Machine-learning estimates, not calculations

Ta (110) deposited on HgIn (11-20); ML-predicted r2SCAN+rVV10; W_sep: 2.5 J/m^2
Li (110) in contact with Al2O3 (0001) (corundum structure); ML-predicted r2SCAN+rVV10 (remark: this method failed a lab check: a work of adhesion's change between two substrates); W_sep: 2 J/m^2